Estimates for ideal, clean interfaces

Within estimated r²SCAN+rVV10, TiAl(101) on NaTaO3(010) (orthorhombic perovskite structure) (remark: this method failed a lab check: a work of adhesion's change between two substrates) is found to have a work of separation of 0.96 J/m².
the Sc(0001)–TaSi₂(101̄1) interface was studied in estimated r²SCAN+rVV10 (remark: this method has passed no lab check, and failed one on pairs that react), where its work of separation equals 3.32 J/m².
InAs(100) (F4̄3m) covered by LaCuOS(001) (P4/nmm) was studied in estimated r²SCAN+rVV10, where its work of separation equals 1.45 J/m².
Al₂TiO₅(010) (Cmcm) covered by Ti₃Se₄(101̄0) (P6₃/m) was studied in estimated r²SCAN+rVV10 (remark: this method failed a lab check: work of separation), where its work of separation equals 1.35 J/m².
I41/amd ThCl4(101) on P42/mnm GeO2(100) was studied in estimated r²SCAN+rVV10, where its work of separation equals 0.25 J/m².
Within estimated r²SCAN+rVV10, HfPdSn(110) (F4̄3m) covered by Cu(111) (Fm3̄m) (remark: this method failed a lab check: work of separation) is found to have a work of separation of 3.1 J/m².
Within estimated r²SCAN+rVV10, the Sn(100)–HfSi₂(101) interface (remark: this method has passed no lab check, and failed one on pairs that react) is found to have a work of separation of 1.53 J/m².
La₂O₂Se(0001) (P3̄m1) covered by PtSi(100) (Pnma) was studied in estimated r²SCAN+rVV10 (remark: this method failed a lab check: work of separation), where its work of separation equals 1.82 J/m².